# Surrogate-model predictions for real and hypothetical materials (not calculations)

Ruddlesden-Popper rubidium tetrachlorocadmate, Li dopant on a Cd site, growth conditions most conducive to defect formation | ML-r2SCAN+rVV10 with HSE06 band edges (remark: further charges may be stable) | formation energy with the Fermi level at midgap 0.17 eV
tricalcium orthophosphate (Pm, no. 6) | ML-r²SCAN (remark: without LO-TO splitting) | top zone-centre optical mode 1114 cm⁻¹
potassium(110) in contact with indium tantalate (−111) | ML-r2SCAN+rVV10 (remark: this method failed a lab check) | work of separation W_sep 0.99 J/m2
Os in Ni at 850 K | ML-r²SCAN | grain-boundary segregation free energy ΔG_seg -0.15 eV
BaNa12TiSn3P2Ru (R-3m, no. 166) | ML-r²SCAN | compression modulus 23.2 GPa
Ru2SnTiO8 (C2/c, no. 15), La dopant on a Ru site, growth conditions most conducive to defect formation | ML-r2SCAN with HSE06 band edges (remark: further charges may be stable) | formation energy with the Fermi level at midgap 3.80 eV
Si2Bi2H22C12O11 (P1, no. 1) | ML-r2SCAN+U, with HSE06's ε∞ | static dielectric constant 5.14
(100)-oriented S5TeMg4 surface (I4, no. 79), from the bulk band edges | ML-HSE | IP 5.34 eV
(001)-oriented Zr4TiRe surface (Pmma, no. 51) | ML-r²SCAN | work function 3.42 eV
CoCrTe4 (P1, no. 1) | ML-r2SCAN+rVV10 | estimated band gap Eg 0.00 eV
amorphous La0.36Ti0.36Nb0.28Ox | ML-r2SCAN+rVV10 (remark: a learned potential made the glass) | modulus of elasticity 90 GPa
ReTa4P3 (I4/mcm, no. 140) | ML-GGA-PBEsol | formation enthalpy -0.70 eV/atom
FeON (P1), (101) surface | ML-r2SCAN+U+rVV10 | surface energy σ 0.81 J/m2
OsFeNb2Sb2 (Imm2, no. 44) | ML-HSE | high-frequency dielectric constant ε∞ 19.1
ZnCs2Se2 (Ibam, no. 72) | ML-r2SCAN+rVV10 | electron effective mass m* 0.28 mₑ
C18H16O2S4 (P2_1/c, no. 14) | ML-r2SCAN+rVV10 | electron effective mass m* 4.6 mₑ